At the ML-r²SCAN level, ZrC (I-42d) shows a shear elastic modulus of 128 GPa. According to ML-r2SCAN with hybrid band edges, a film of a-P0.9Sr0.1O2.35 on Si (remark: a learned potential made the glass; this method failed a lab check) has a conduction band discontinuity (P0.9Sr0.1O2.35 relative to Si) of 3.88 eV. According to ML-HSE06, on the structure from r2SCAN, RuGe2O6 (P42/mnm) has a HSE06 electronic dielectric constant of 5.14. At the ML-r2SCAN+rVV10 level, amorphous Al2O3-TiO2-HfO2 (21 mol% TiO2 and 17.7 mol% HfO2, balance Al2O3) (remark: a learned potential made the glass) shows an E-modulus of 158 GPa. According to ML-r²SCAN, CdTiSe3 (Pnma, #62) has a shear elastic modulus of 19.6 GPa. According to ML-r2SCAN+rVV10 with HSE06 band edges, 1L WSi2N4 in contact with IrO2(110) (remark: this method failed a lab check) has an Ec − EF at the interface of 2.16 eV. At the ML-r2SCAN+rVV10 level, the PtIn2(111)/InAs(111)A interface (remark: this method failed a lab check) shows a work of separation of 1.21 J/m^2. At the ML-r2SCAN+rVV10 level, Rb3BiSe3 (P2_13, #198) (remark: without LO-TO splitting) shows an ω_max(Γ) of 191 1/cm.